| formula | symmetry | functional | ε″ (interband, 1.5 eV) |
|---|---|---|---|
| K₃MnZnNiPd | No. 8 | ML-r2SCAN | 11.6 |
| Y₆Fe₅Au | No. 71 | ML-r2SCAN | 18.3 |
| Hf₄Pd₃Pt | No. 6 | ML-r2SCAN | 23.1 |
| NdNi₂AsN | No. 63 | ML-r2SCAN | 15.4 |
| Ca₃La₃Mg₅Sc₂Rh | No. 3 | ML-r2SCAN | 20.4 |
| RuIrPdRh | No. 99 | ML-r2SCAN | 51.0 |
| Li6MgAl2 | P4/mmm | ML-r2SCAN | 11.8 |
| Al₃Fe₁₂Ag₃Pd₉Rh₅ | No. 216 | ML-r2SCAN | 26.2 |
| Ag2CdSnTe3S | Cm | ML-r2SCAN+rVV10 | 4.91 |
| Y₃As₂ | No. 164 | ML-r2SCAN+rVV10 | 11.4 |
| MgZr₂Rh₂ | No. 65 | ML-r2SCAN | 22.4 |
| Y₂NiTi₃ | No. 194 | ML-r2SCAN | 26.5 |
| Sc3Pt4 | R-3 | ML-r2SCAN | 26.5 |
| Ac₂YZnC | No. 123 | ML-r2SCAN+rVV10 | 17.1 |
| TaZnPd6 | I4/mmm | ML-r2SCAN | 36.7 |
| Rh₃In₂Si₂ | No. 12 | ML-r2SCAN | 17.9 |
| Zn₁₁GaSn | No. 12 | ML-r2SCAN | 53.4 |
| YSc₂MgAu₄ | No. 166 | ML-r2SCAN | 13.5 |
| Ca₂Ir₄Ag₃Ge | No. 115 | ML-r2SCAN | 26.7 |
| Au5Zn | Cmmm | ML-r2SCAN | 5.95 |
| Sc₃PdPt₂F₂Al | No. 194 | ML-r2SCAN | 14.1 |
| SrHfZn4 | P6/mmm | ML-r2SCAN | 17.0 |
| Zn₃Fe₃Cu₂Au₂ | No. 15 | ML-r2SCAN | 24.0 |
| La₅AlSe₄ | No. 87 | ML-r2SCAN+rVV10 | 10.3 |